Approximate values from a learned model for real and hypothetical materials (not first-principles results).

Compound	Space group	System	Functional	Remark	Result
ZnMnV2O7	#5	-	ML-r2SCAN+U and HSE06	-	high-frequency relative permittivity 4.41
Bi2Te3 monolayer in contact with Td-MoTe2	-	-	ML-r2SCAN+rVV10 with HSE06 band edges	this method failed a lab check	electron Schottky barrier -0.20 eV
a-Cu52Ge35Te13	-	-	ML-r2SCAN+rVV10	a learned potential made the glass	density 6.84 g/cm^3
Fe6RuRh5	Immm	(101) surface	ML-r2SCAN meta-GGA	-	workfunction 4.30 eV
a-Al2O3 covered by BaTi, with 4.5 interfacial O atoms per nm²	-	-	ML-r2SCAN meta-GGA	a learned potential made the glass	unrelaxed work of separation 2.37 J m-2
a-Si0.72Y0.16Al0.12OxNy (N/(N+O) = 0.36)	-	-	ML-r2SCAN meta-GGA	a learned potential made the glass	estimated electronic gap counting tail states 3.57 eV
GeC	Fm-3m	(100) surface	an ML model of the study of adsorption in HSE06+D4 (starting from r2SCAN's structures)	-	E_ads(Cl) from HSE06+D4 -0.66 eV
(110) GdZnAl4 surface	#216	-	ML-r2SCAN meta-GGA	-	workfunction 4.03 eV
a-La0.64P0.31Si0.05O1.835	-	-	ML-r2SCAN with HSE06's shift	a learned potential made the glass; this method failed a lab check	estimated Tauc optical gap 5.96 eV
Zr4Tc6B4N5	R3	-	ML-r2SCAN meta-GGA	-	intrinsic resistivity at 300 K 90 μΩ-cm
CdSe0.375S0.625/GaSb0.8125As0.1875 heterojunction, strained to GaAs (110)	-	-	ML-HSE06 with spin–orbit coupling	this method failed a lab check	VBO (CdS0.625Se0.375 relative to GaAs0.1875Sb0.8125) -1.87 eV
4H-SiC channel with an a-Hf0.6Be0.4O1.6 dielectric	-	-	ML-r2SCAN with hybrid band edges	a learned potential made the glass; this method failed a lab check	CBO (Hf0.6Be0.4O1.6 relative to 4H-SiC) 1.14 eV